Estimates, from a fitted model

# ML-estimated Debye temperature [kelvins]; ML-estimated atomic volume [Å³]; ML-estimated elastic modulus [GPa]; ML-estimated modulus of rigidity [GPa]; ML-estimated enthalpy of formation [eV per atom]
Al1.01Co0.495Cu0.0396Ag0.4554: 423, 13.98, 180, 70, -0.30
Ti1.2Fe0.8Sb: 352, 17.32, 152, 58, -0.49
Rb5Te3: 133, 42.9, 20.4, 8.0, -1.13
Sr13As6B2Ge2O11: 311, 20.9, 85, 35.1, -2.28
Ta0.9Zr0.1: 248, 18.63, 166, 63, -0.04
SnS1.84Se0.16: 231, 23.1, 54, 21.8, -0.52
SbPd3 (space group Pm-3m, no. 221): 223, 16.00, 100, 34.5, -0.46
Ba2KTe3: 148, 41.5, 31.1, 12.3, -1.67
IrBeY2O6: 450, 10.98, 183, 68, -2.82
EuSi13: 472, 19.47, 126, 52, -0.11
Ni0.05Ir0.95: 393, 14.08, 483, 194, 0.04
Mn2.15Si1.92P0.08Rh5: 342, 13.56, 214, 82, -0.68
Mg3Pd2: 321, 17.83, 91, 34.0, -0.57
Al2.7Ga0.3Ni2: 548, 13.64, 222, 87, -0.58
In2As: 179, 25.2, 53, 20.2, -0.13
AlCr5Fe3Co3Si8: 631, 11.86, 304, 119, -0.36